Rough figures, taken from calculations and perturbed at random

Formula & Symmetry & System & Method & 0/-2 level, VBM-referenced [eV] \\
\hline
polar orthorhombic HfO2 & Pca21 & La_Hf-Y_Hf complex & approximate HSE06 & 1.36 \\